Estimated by a model fitted to DFT

formula, functional, remark, interfacial work of separation [J m⁻²]
NiAl(110)/HgIn(01-12), ML-r2SCAN+rVV10, -, 1.7
MoN(10-10)/Pb(100), ML-r2SCAN+rVV10, -, 1.2
TaN(11-20) [P-6m2]/Fe(100), ML-r2SCAN+rVV10, -, 4.3
Im-3m Li(100) on I-42d CaGeN2(001), ML-r2SCAN+rVV10, this method failed a lab check: work of separation, 2
HfRu(100)/CoSi(100), ML-r2SCAN+rVV10, -, 4.9
Pnma SrRuO3(010) on Pnma Ba3GeO(010), ML-r2SCAN+rVV10, this method failed a lab check: work of separation, 2.3
ScTaO4(110)/HfSe3(10-1), ML-r2SCAN+rVV10, -, 0.7
Fm-3m Co2FeAl(110) on Fm-3m Ag(100), ML-r2SCAN+rVV10, -, 2.8
InS(101)/cubic CdSe(110), ML-r2SCAN+rVV10, -, 0.4
BAs(110)/Ca3BiN(110), ML-r2SCAN+rVV10, -, 1
TiSi(110)/TiSe2(0001), ML-r2SCAN+rVV10, -, 0.9
Cr(110) on PdCoO2(01−12) (delafossite structure), ML-r2SCAN+rVV10, "this method has passed no lab check, and failed one on pairs that react", 3.5
Co2Si(001)/TiSb2(112), ML-r2SCAN+rVV10, -, 2.3
LaTe(100)/MoP2(010), ML-r2SCAN+rVV10, -, 1.8
LiPd(10-11)/Lu(10-11), ML-r2SCAN+rVV10, -, 2.9
Hf2Si(001)/Sc3InN(110), ML-r2SCAN+rVV10, -, 2.3